{"formula": "In₆Ag₂Sn₄MoIr₃", "sg": "R3, no. 146", "xc": "ML-r2SCAN meta-GGA", "transverse speed of sound [km s⁻¹]": 2.0}